Properties predicted by machine learning for known or invented materials (not simulated directly)

When Al3Re in contact with amorphous ZrO2 is calculated with ML-DFT (r2SCAN) (remark: a learned potential made the glass), the unrelaxed work of separation is 2.19 J/m².

We ran ML-r2SCAN+rVV10 on C12H8N4Nd2O14 (C2/c) and found that its electron effective mass is 7.8 m_e.

We ran ML-DFT (r2SCAN) on orthorhombic Ag4Au8In (Pmm2) and found that its formation energy is -0.06 eV/atom.

We ran an ML model of the study of adsorption in HSE06 (starting from r2SCAN+rVV10's structures) on a hexagonal KTaSeS(21-30) slab (P63mc) and found that its adsorption energy of O by HSE06 is -1.24 eV.

We ran ML-HSE06 + SOC on the InxAl1−xSb (x = 0.5)–Al0.375Ga0.625As0.5625Sb0.4375 heterointerface, (001) orientation, at the in-plane lattice constant of InP (remark: this method failed a lab check) and found that its electron barrier from the first layer into the second is -0.04 eV.

When SiO2/HfO2 (amorphous, oxide dipole layer with Ag/Ta = 75/25) is calculated with ML-DFT (r2SCAN) (remark: a learned potential made the glass; this method failed a lab check; the HfO2 is largely crystalline), the threshold shift is -0.857 V.

We ran ML-r2SCAN with HSE06 band edges on interstitial P in FeP3 (P-1) (remark: further charges may be stable) and found that its transition level above valence band (+1/0) is 1.15 eV.

When AuMo on amorphous ZrO2 is calculated with ML-DFT (r2SCAN) (remark: a learned potential made the glass; this method failed a lab check), the effective work function is 4.36 eV.

When Bi(0001) on O-terminated delafossite-type PdCoO2(0001) is calculated with ML-r2SCAN+rVV10 (remark: this method failed a lab check), the work of separation is 1.49 J/m².

We ran ML-r2SCAN+rVV10 on Rh(001) on scheelite-type HfGeO4(001) (remark: this method failed a lab check) and found that its work of separation is 1.56 J/m².

When 1L-PdSe2 supported on W(100) is calculated with ML-r2SCAN+rVV10, the unrelaxed work of separation is 5.86 J/m².

We ran ML-DD-RSH-CAM on tellurium replacing antimony in monoclinic SbAsO4 (P21/m) (remark: further charges may be stable) and found that its transition level above valence band (+1/0) is 3.65 eV.